Surrogate-model predictions

We ran ML-estimated HSE06 on Lu on Hf's site next to interstitial F in polar orthorhombic HfO2 (Pca21) (remark: shallow levels aren't counted) and found that its position of the 0/-1 level above the VBM is 1.09 eV.

When N on O's site next to interstitial Cl in corundum (Al2O3) is calculated with surrogate HSE06 (remark: shallow levels aren't counted), the +2/+1 level, VBM-referenced is 1.36 eV.